Estimates from a network trained on simulations:

- Zn2Ti3Si3O14 [P3]: ML-r²SCAN+U electron effective mass in the ab plane 6 m0
- AgMgAuF6 [P-31c]: ML-r²SCAN+U electron effective mass in the ab plane 7 m0
- HfBaLa2O6 [R-3]: ML-DFT-r2SCAN electron effective mass in the ab plane 1.2 m0
- PaLu2Na8Se8S [R-3]: ML-DFT-r2SCAN electron effective mass in the ab plane 7 m0
- PbAgCsCl6 [P312]: ML-r²SCAN+rVV10 electron effective mass in the ab plane 1.7 m0
- Be2Sm2CO7 [P-42_1m]: ML-DFT-r2SCAN electron effective mass in the ab plane 1.0 m0
- Ta3TeI3Cl4 [P3m1]: ML-r²SCAN+rVV10 electron effective mass in the ab plane 5 m0
- Ag3Br2I [P3m1]: ML-r²SCAN+rVV10 electron effective mass in the ab plane 0.24 m0
- ZnCaAsF [P4/nmm]: ML-DFT-r2SCAN electron effective mass in the ab plane 0.21 m0
- BeZn4Se5 [I-4]: ML-r²SCAN+rVV10 electron effective mass in the ab plane 0.16 m0
- Fe6CaSiO12 [I4_1/acd]: ML-r²SCAN+U electron effective mass in the ab plane 9 m0
- Pb3RaO4 [P-62c]: ML-DFT-r2SCAN electron effective mass in the ab plane 0.5 m0
- CdCaSi2As4 [I-4]: ML-DFT-r2SCAN electron effective mass in the ab plane 0.4 m0
- Bi2MgTe4 [R-3m]: ML-r²SCAN+rVV10 electron effective mass in the ab plane 0.19 m0
- PaNa2RbO4 [I-42m]: ML-DFT-r2SCAN electron effective mass in the ab plane 11 m0
- PaTaLi2O6 [R3]: ML-DFT-r2SCAN electron effective mass in the ab plane 19 m0
- LaAsF6 [R-3]: ML-DFT-r2SCAN electron effective mass in the ab plane 11 m0
- MgTi4As6O24 [R-3]: ML-DFT-r2SCAN electron effective mass in the ab plane 13 m0
- BiSiSbO6 [P312]: ML-DFT-r2SCAN electron effective mass in the ab plane 0.5 m0
- SnIn4Pb4S12 [P-42_1c]: ML-DFT-r2SCAN electron effective mass in the ab plane 0.9 m0
- ZrK2RbTeBrF4 [I4mm]: ML-DFT-r2SCAN electron effective mass in the ab plane 4 m0
- AlGeWO6 [P4_2nm]: ML-r²SCAN+U electron effective mass in the ab plane 3 m0
- MnNa3O5 [P3_121]: ML-DFT-r2SCAN electron effective mass in the ab plane 13 m0
- CaTiBi2O6 [R-3]: ML-DFT-r2SCAN electron effective mass in the ab plane 1.1 m0
- Ca2H3Cl [P-3m1]: ML-DFT-r2SCAN electron effective mass in the ab plane 0.7 m0
- Ta3ZrO6 [R-3]: ML-r²SCAN+U electron effective mass in the ab plane 5 m0
- POBrF4 [I4cm]: ML-r²SCAN+rVV10 electron effective mass in the ab plane 4 m0
- MoNiNaF6 [P-31c]: ML-r²SCAN+U electron effective mass in the ab plane 25 m0
- CoZn3TlO6 [R3m]: ML-DFT-r2SCAN electron effective mass in the ab plane 0.3 m0
- Ba3CrSr2O9 [P-3m1]: ML-DFT-r2SCAN electron effective mass in the ab plane 6 m0
- MnCa3Sb2O9 [P-3m1]: ML-r²SCAN+U electron effective mass in the ab plane 0.3 m0
- La2Y2GeSb4S13 [P42/mbc]: ML-r²SCAN+rVV10 electron effective mass in the ab plane 0.5 m0